# Approximate values from a learned model for materials that may not exist (not first-principles results)

orthorhombic SrLiScSe$_3$ in Cmcm
functional: ML-DFT (r2SCAN)
hole mass: 0.65 m_e

melt-quenched amorphous CoTiFeB (atomic ratio Co:Ti:Fe:B = 33:19:10:38)
functional: ML-DFT (r2SCAN)
remark: a learned potential made the glass
formation energy: -0.25 eV/atom

melt-quenched amorphous FeLaGe (atomic ratio Fe:La:Ge = 58:36:6)
functional: ML-DFT (r2SCAN)
remark: a learned potential made the glass
formation energy: 0.06 eV/atom

triclinic C$_3$S$_8$ in P$\bar{1}$
functional: ML-hybrid DFT (HSE06)
electronic permittivity: 4.34

orthorhombic Ta$_2$TiSb in Ama2
functional: ML-DFT (r2SCAN)
bulk modulus: 173 GPa

rhombohedral CuAlO$_2$(01$\bar{1}$2) on an AlGaAs$_2$(100) [zincblende (110)] substrate, coincidence cell 3
functional: ML-r2SCAN+rVV10
remark: this method failed a lab check
work of separation: 0.68 J/m²

LiTaOsSn in C2/c
functional: ML-DFT (r2SCAN)
electronic permittivity by r2SCAN: 20.2

Pa3Co3Sb4 in I-43d
functional: ML-r2SCAN+rVV10
mean lattice thermal conductivity with one isotope of each element at 300 K by the Boltzmann equation in r2SCAN: 4.2 W/(m K)

hexagonal ZnAuIn in P6$_3$/mmc
functional: ML-DFT (r2SCAN)
predicted band gap: 0.00 eV

monoclinic Cu$_2$Al$_2$Te$_3$Be in C2, $\mathrm{Te_{Be}}$, at the allowed chemical potentials that minimize its formation energy
functional: ML-r2SCAN+rVV10 with HSE06 band edges
remark: further charges may be stable
formation energy with Fermi level in mid gap: 1.98 eV

interface between Mg(0001) and La$_2$SiO$_5$(100) (X1 oxyorthosilicate type)
functional: ML-r2SCAN+rVV10
remark: this method failed a lab check
work of separation: 0.79 J/m²

orthorhombic LiB$_3$O$_4$Br$_2$ in Amm2
functional: ML-DFT (r2SCAN)
hole mass: 1.67 m_e

trigonal Cu$_6$Te$_5$Pt$_4$Rh$_3$ in P$\bar{3}$m1
functional: ML-DFT (r2SCAN)
phonon-limited resistivity at 300 K: 28.7 μΩ cm

PtAgBi in F-43m
functional: ML-DFT (r2SCAN)
plasma frequency: 6.36 eV

hexagonal Hf$_3$Sc in P6$_3$/mmc
functional: ML-DFT (r2SCAN)
shear modulus: 58 GPa

Hf(10$\bar{1}$0) on AlSb(111)A, coincidence cell 2
functional: ML-r2SCAN+rVV10 with HSE06 band edges
remark: this method failed a lab check
electron barrier: 0.81 eV

tetragonal Sr$_2$MgGa$_4$Al$_3$ in P$\bar{4}$m2
functional: ML-DFT (r2SCAN)
bulk modulus: 56 GPa

rhombohedral GaAlAs$_2$ in R3m, $\mathrm{Cd_{Ga}}$, at the allowed chemical potentials that minimize its formation energy
functional: ML-r2SCAN with HSE06 band edges
remark: further charges may be stable
formation energy with Fermi level in mid gap: 0.31 eV

cubic Sb$_3$In$_5$O$_{12}$ in Ia$\bar{3}$d
functional: ML-DFT (r2SCAN)
hole mass: 4.7 m_e

glassy B$_{30.3}$Ti$_{4.6}$Si$_{3.5}$O$_{61.6}$
functional: ML-r2SCAN+rVV10
remark: a learned potential made the glass
formation energy: -2.66 eV/atom

triclinic FrHS$_2$O$_7$ in P$\bar{1}$
functional: ML-DFT (r2SCAN)
electron effective mass: 0.53 electron masses

glassy GeSiSbTeSe (atomic ratio Ge:Si:Sb:Te:Se = 17:11:19:44:9)
functional: an ML model of a learned potential
density: 5.09 g/cm³

glassy Y$_{23.5}$Si$_{16}$La$_{1.6}$O$_{37.1}$N$_{21.8}$
functional: ML-DFT (r2SCAN)
remark: a learned potential made the glass
formation energy: -2.72 eV/atom

glassy GaGeSiAs (atomic ratio Ga:Ge:Si:As = 41:7:22:30)
functional: ML-hybrid DFT (HSE06)
remark: a learned potential made the glass
predicted gap without tail states: 1.98 eV